Ti15WC16 in Im-3m, cubic
functional: ML-r2SCAN
ΔEf: -0.95 eV atom⁻¹